# Estimates from a network trained on simulations for possibly hypothetical materials (not calculations)

When Pd4Bi (Imma) is calculated with ML-r2SCAN, the net spin moment is 0.000 μB/atom.

We ran ML-r2SCAN shifted to the HSE06 gap on LiBe2In3F8 (P-3m1) and found that its refractive index along the c axis at 589 nm is 1.89.

We ran ML-r2SCAN on Tb6Si2Ga (Immm) and found that its optical reflectivity R at 633 nm is 51.8 %.

When Cs12SrZr15C4O40 (Cc) is calculated with ML-r2SCAN+rVV10 shifted to the HSE06 gap, the birefringence in the long-wavelength limit is 0.050.